Machine-learning estimates, not calculations

According to ML-r2SCAN+rVV10, a Ni₂In₃ (101̄0)/Mg₄Ta₂O₉ (0001) stack (remark: this method failed a lab check: work of separation) has a work per unit area to separate the interface into two free surfaces of 1.06 J/m².
At the ML-r2SCAN+rVV10 level, a Ba₃MgNb₂O₉ (0001)/TlBr (110) stack shows a work per unit area to separate the interface into two free surfaces of 0.93 J/m².
At the ML-r2SCAN+rVV10 level, a Fe (100)/Au (111) stack shows a work per unit area to separate the interface into two free surfaces of 3.15 J/m².
At the ML-r2SCAN+rVV10 level, an InS (100)/orthorhombic CaSnO₃ (001) stack shows a work per unit area to separate the interface into two free surfaces of 0.71 J/m².
At the ML-r2SCAN+rVV10 level, Cmcm VB(001) on P6422 TaSi2(0001) shows a work per unit area to separate the interface into two free surfaces of 4.97 J/m².
At the ML-r2SCAN+rVV10 level, Pm-3m RbHgF3(100) on Pbca HfO2(001) shows a work per unit area to separate the interface into two free surfaces of 1.84 J/m².
According to ML-r2SCAN+rVV10, a Hf₅Te₄ (110)/NbSb₂ (101̄) stack has a work per unit area to separate the interface into two free surfaces of 0.98 J/m².
At the ML-r2SCAN+rVV10 level, a SrNbO₃ (010)/Pb₂ZrTiO₆ (110) [perovskite (100)] stack (remark: this method failed a lab check: work of separation) shows a work per unit area to separate the interface into two free surfaces of 3 J/m².